Estimates for ideal, clean interfaces

ML-r²SCAN+rVV10 gives P4/mmm PdHg(110) on Fm-3m Rh2P(111) a work of separation of 2.22 J/m². ML-r²SCAN+rVV10 gives a Mg<sub>2</sub>Sn (111)/Sr<sub>2</sub>Ge (010) stack a work of separation of 1.18 J/m². ML-r²SCAN+rVV10 predicts that Im-3m Nb(110) on P4/mmm FePd(001) has a work of separation of 4.69 J/m². ML-r²SCAN+rVV10 predicts that a BaWO<sub>4</sub> (101)/K<sub>2</sub>PtS<sub>2</sub> (001) stack has a work of separation of 0.71 J/m². ML-r²SCAN+rVV10 predicts that a Pt<sub>2</sub>Si (101)/RbYS<sub>2</sub> (0001) stack (remark: this method failed a lab check: work of separation) has a work of separation of 0.43 J/m². ML-r²SCAN+rVV10 gives an Al (110)/PtIn<sub>2</sub> (111) stack a work of separation of 1.84 J/m². ML-r²SCAN+rVV10 gives a TaP (101)/RuO<sub>2</sub> (110) stack a work of separation of 2.88 J/m². ML-r²SCAN+rVV10 predicts that Cmcm InBr(110) on Fm-3m Mg2Ge(110) has a work of separation of 1.06 J/m². ML-r²SCAN+rVV10 predicts that the Sr (001)/ZrC (110) interface (remark: this method has passed no lab check, and failed one on pairs that react) has a work of separation of 2.16 J/m². ML-r²SCAN+rVV10 predicts that a TaSi<sub>2</sub> (0001)/ZnSe (111)B stack (remark: this method failed a lab check: work of separation) has a work of separation of 1.26 J/m². ML-r²SCAN+rVV10 gives a Bi<sub>3</sub>Se<sub>4</sub> (0001)/δ-NbN (100) stack a work of separation of 1.33 J/m². ML-r²SCAN+rVV10 gives a Fe<sub>2</sub>B (101)/ZrS<sub>2</sub> (0001) stack (remark: this method failed a lab check: work of separation) a work of separation of 1.18 J/m². ML-r²SCAN+rVV10 predicts that an Ir (100)/SrGa<sub>4</sub>O<sub>7</sub> (100) stack (remark: this method failed a lab check: work of separation) has a work of separation of 2.39 J/m². ML-r²SCAN+rVV10 gives Pnma PtSi(100) on Fm-3m Co2MnSi(110) a work of separation of 3.23 J/m². ML-r²SCAN+rVV10 predicts that a VTc (110)/CuAlTe<sub>2</sub> (110) stack (remark: this method failed a lab check: work of separation) has a work of separation of 2.25 J/m². ML-r²SCAN+rVV10 gives a Zr<sub>3</sub>GeO<sub>8</sub> (001)/c-BN (100) stack a work of separation of 4.39 J/m². ML-r²SCAN+rVV10 gives an YB<sub>6</sub> (110)/BiInO<sub>3</sub> (100) stack (remark: this method failed a lab check: work of separation) a work of separation of 2.41 J/m². ML-r²SCAN+rVV10 predicts that an Ag (100)/NaScO<sub>2</sub> (10-14) stack (remark: this method failed a lab check: work of separation) has a work of separation of 0.61 J/m². ML-r²SCAN+rVV10 predicts that the Mg (0001)/corundum-structured In<sub>2</sub>O<sub>3</sub> (01−12) interface (remark: this method failed a lab check: a work of adhesion's change between two substrates) has a work of separation of 2.47 J/m². ML-r²SCAN+rVV10 gives a SrNbO<sub>3</sub> (010)/TiSi<sub>2</sub> (111) [Fddd] stack a work of separation of 1.55 J/m². ML-r²SCAN+rVV10 predicts that a NdCd (110)/IrSb<sub>3</sub> (110) stack (remark: this method failed a lab check: work of separation) has a work of separation of 2.15 J/m². ML-r²SCAN+rVV10 gives a CoGa (110)/NaScO<sub>2</sub> (0001) stack (remark: this method failed a lab check: work of separation) a work of separation of 0.68 J/m². ML-r²SCAN+rVV10 predicts that a NaN<sub>3</sub> (01-12)/CaCN<sub>2</sub> (01-12) stack has a work of separation of 0.77 J/m². ML-r²SCAN+rVV10 gives C2/m Hf2Te(001) on Pm-3m YbIn(110) a work of separation of 1.32 J/m². ML-r²SCAN+rVV10 predicts that a bcc W (111)/CaCd<sub>2</sub>P<sub>2</sub> (0001) stack (remark: this method failed a lab check: work of separation) has a work of separation of 3.26 J/m². ML-r²SCAN+rVV10 predicts that a TiAl<sub>3</sub> (101)/ZnO (10-10) stack (remark: this method failed a lab check: work of separation) has a work of separation of 2.12 J/m². ML-r²SCAN+rVV10 gives a Ti<sub>2</sub>O (0001)/SrAl<sub>4</sub>O<sub>7</sub> (100) stack (remark: this method failed a lab check: work of separation) a work of separation of 1.9 J/m². ML-r²SCAN+rVV10 gives a SrMg<sub>2</sub>N<sub>2</sub> (0001)/cubic GaN (111)A stack a work of separation of 2.56 J/m². ML-r²SCAN+rVV10 predicts that R-3m HgIn(01-12) on C2/m CuAl(11-2) has a work of separation of 1.77 J/m². ML-r²SCAN+rVV10 predicts that a HoTe (100)/YGe (010) stack has a work of separation of 1.18 J/m². ML-r²SCAN+rVV10 predicts that a ZrTe<sub>2</sub> (0001)/Rh (111) stack has a work of separation of 1.52 J/m². ML-r²SCAN+rVV10 predicts that a ZrGeO<sub>4</sub> (112)/Zr<sub>2</sub>N<sub>2</sub>S (0001) stack has a work of separation of 2.72 J/m².